Estimated by a model fitted to DFT

Calculations on the nearest-neighbour configuration of Lu on the Hf sublattice and Lu on the Hf sublattice in polar orthorhombic HfO2 with ML-predicted HSE06 yield a binding energy for E_F pinned at mid-gap of -0.15 eV.
With ML-HSE06, we obtain for the S_C-K_i pair in 4H-SiC a reaction energy gain for S_C(+1) + K_i(+1) → S_C–K_i(+2) of -0.3 eV.
Calculations on F on O's site next to P on Zr's site in baddeleyite (ZrO2) with ML-estimated HSE06 yield a binding energy, neutral complex from neutral partners of 1.75 eV.
Calculations on the Te_Si-Cu_i pair in c-Si with ML-estimated HSE06 yield a pair binding energy for a Fermi level at mid-gap of -0.02 eV.